Approximate values from a learned model for real and hypothetical materials:

When NaTmHfO4 in Pnma, No. 62 is calculated with ML-r2SCAN, the max. polar LO freq. is 741 cm^-1. When Ba2SnS3F2 in Pnma is calculated with ML-r2SCAN and r2SCAN+rVV10, the max. polar LO freq. is 412 cm^-1. We ran ML-r2SCAN+rVV10 and r2SCAN on Ga2GeAs2 in Imm2, No. 44 and found that its max. polar LO freq. is 296 cm^-1. We ran ML-r2SCAN+rVV10 and r2SCAN on LaYSe3 in Pnma, No. 62 and found that its max. polar LO freq. is 241 cm^-1. We ran ML-r2SCAN on Sr2Zn2As3 in C2/m, No. 12 and found that its max. polar LO freq. is 235 cm^-1. When AgLuS2 in P21, No. 4 is calculated with ML-r2SCAN, the max. polar LO freq. is 326 cm^-1. When Sc2Si4CN6 in Immm, No. 71 is calculated with ML-r2SCAN, the max. polar LO freq. is 1084 cm^-1. When Ba5Na3PaBSb7 in P-4m2, No. 115 is calculated with ML-r2SCAN+rVV10 and r2SCAN, the max. polar LO freq. is 474 cm^-1. We ran ML-r2SCAN on KInO2 in Pbcm and found that its max. polar LO freq. is 584 cm^-1. We ran ML-r2SCAN on BeAgScSe3 in P21/m, No. 11 and found that its max. polar LO freq. is 507 cm^-1. When Cs6Fe4Sn2Te2S9 in Pnma, No. 62 is calculated with ML-r2SCAN and HSE06, the max. polar LO freq. is 384 cm^-1. When Ba4BeCuTe6 in Pnma, No. 62 is calculated with ML-r2SCAN and HSE06, the max. polar LO freq. is 430 cm^-1. When Sb4Te3S3 in P21/m, No. 11 is calculated with ML-r2SCAN and r2SCAN+rVV10, the max. polar LO freq. is 304 cm^-1. When Li3AgGeO4 in Pnma, No. 62 is calculated with ML-r2SCAN, the max. polar LO freq. is 817 cm^-1. We ran ML-r2SCAN and r2SCAN+rVV10 on LaCe2YSc2Te9 in P-42m, No. 111 and found that its max. polar LO freq. is 224 cm^-1. We ran ML-r2SCAN and r2SCAN+rVV10 on MgBeSe2 in Pmn21 and found that its max. polar LO freq. is 527 cm^-1.